Approximate values from a learned model for possibly hypothetical materials (not first-principles results):

We ran ML-r²SCAN+U and HSE06 on monoclinic FeNO$_{4}$ in C2/m, #12 and found that its reflectance below the gap is 0.083.

When monoclinic Li$_{5}$NaBr$_{6}$ in C2/m, #12 is calculated with ML-r2SCAN, the reflectance below the gap is 0.076.

When Sr4V4Cl11 in Pm is calculated with ML-r²SCAN+U and HSE06, the reflectance below the gap is 0.099.

When Mg2CdZnSe4 in I-42m is calculated with ML-r²SCAN and r²SCAN+rVV10, the reflectance below the gap is 0.152.

We ran ML-HSE06 on tetragonal Rb$_{3}$VO$_{4}$ (rubidium orthovanadate) in I-4m2, #119 and found that its reflectance below the gap is 0.0539.

When biphosphammite (monoammonium phosphate) is calculated with ML-HSE06, the reflectance below the gap is 0.0417.

When tetragonal Ga$_{3}$AlCa$_{12}$N$_{12}$ in I-4m2, #119 is calculated with ML-HSE06, the reflectance below the gap is 0.144.

When monoclinic NdSe$_{2}$ (neodymium diselenide) in P2$_{1}$/c, #14 is calculated with ML-HSE06, the reflectance below the gap is 0.297.